Estimates, from a fitted model

ML-estimated volume per atom [Å³]:
CrInAgF₆ (chromium indium silver fluoride), 14.38
B₂Ti₇O₆, 10.27
FeGe₂S₃F, 19.72
Sr₂La₂ZrGe₂O₁₁, 14.56
Tl3Ge2Br7, 32.9
AsBrO2F6, 15.08
HoGe₂Rh₂ (I4/mmm), 17.16
TmCoGe2, 17.06
Zn₃In₆GeS₁₃, 22.3
Li₀.₀₇₂K₀.₅₂₈Ba₀.₄Nb₀.₆Ti₀.₄O₃, 13.40
Na₂Cd(SnS₃)₂, 25.9
NdFeS₀.₇₅O₂.₂₃₂ (Pnma), 14.25
P(NH₃)₃F₅, 8.84
Mn₂TiF₆ (manganese titanium fluoride), 12.83
SmZnO₃ (samarium zinc oxide), 12.10
CaTm₂CuO₅ (calcium thulium copper oxide) (Pnma), 12.46
SmNiO₄ (samarium nickel oxide), 11.74
H₁₀C₄Se₂PtCl₂ (P2₁/c), 12.57
In2Te2S2O13, 13.89
Tb7IrCu8.4F3.6, 17.40
Pt2H9Te3N3O2F6, 12.40
CsErO₂ (cesium erbium oxide), 18.17
ErSi3, 17.14
KZr₂CoH₁₁ (potassium zirconium cobalt hydride), 9.96